Rough figures, taken from calculations and perturbed at random

## monoclinic HfO2 (space group P21/c), Si_Hf-Zr_Hf complex
approximate HSE06 results
remark: some electrons of Si_Hf–Zr_Hf(-2) may be the host's own; some electrons of Si_Hf(-2) may be the host's own
binding energy associated with Si_Hf(-2) + Zr_Hf(0) → Si_Hf–Zr_Hf(-2): -0.06 eV

## crystalline InGaZnO4, with Ga and Zn ordered in rows, vacant In site beside Li in place of one Zn atom
approximate HSE06 results
remark: Li_Zn–v_In(-4) may not be converged; Li_Zn–v_In can rearrange into a lower defect
binding energy (positive if they attract) (Li_Zn(-1) + v_In(-3) → Li_Zn–v_In(-4)): -1 eV